C7H8O9PbSe (space group P-1) / ML-r²SCAN+rVV10 / valence-band hole effective mass 5 m_0
Sr2CaCdGaSb3 (space group P2_1/m) / ML-r²SCAN+rVV10 / valence-band hole effective mass 0.4 m_0
InB2AlS6 (space group P-1) / ML-r²SCAN+rVV10 / valence-band hole effective mass 1.4 m_0
C6H14Cl2N2O2Ga (space group P-1) / ML-r²SCAN+rVV10 / valence-band hole effective mass 11 m_0
Sb(BF4)F4 (space group Cmcm) / ML-r2SCAN / valence-band hole effective mass 22 m_0
C10H16ClCuRu4Se2 (space group C2/c) / ML-r²SCAN+rVV10 / valence-band hole effective mass 10 m_0
Ca2HfO4 (space group Pbca) / ML-r2SCAN / valence-band hole effective mass 5 m_0
LuHO (space group P4/nmm) / ML-r2SCAN / valence-band hole effective mass 0.7 m_0
AcFeIO6 (space group P-1) / ML-r2SCAN / valence-band hole effective mass 20 m_0
Lu9Al2GaCo3Se21 (space group P-1) / ML-r2SCAN / valence-band hole effective mass 4 m_0
NaLu2I3O12 (space group Fmmm) / ML-r2SCAN / valence-band hole effective mass 4 m_0
C8H8DyNO9 (space group P-1) / ML-r²SCAN+rVV10 / valence-band hole effective mass 12 m_0